{"formula": "amorphous Sb20Se26Si22Te32", "xc": "ML-r2SCAN+rVV10", "remark": "a learned potential made the glass", "Young's modulus [GPa]": 16.9}